These calculated values have been blurred a little, so none is exact

| Crystal | Symmetry | System | Functional | Remark | Result |
|---|---|---|---|---|---|
| monoclinic HfO2 | P21/c | Y on Hf's site next to a vacancy of O | approximate HSE06 | - | pair binding energy at total charge +1 0.23 eV |
| α-Al2O3 | R-3c | zinc replacing an aluminum atom paired with the aluminum vacancy | approximate HSE06 | Zn_Al–v_Al(0) can rearrange into a lower defect; Zn_Al–v_Al can rearrange into a lower defect; v_Al can rearrange into a lower defect | binding energy in the neutral charge state 0.6 eV |
| wurtzite AlN | P63mc | Ca_Al-V_N pair | approximate HSE06 | at or just beyond a band edge in HSE06 | E(-2/-3) − E_VBM 5.79 eV |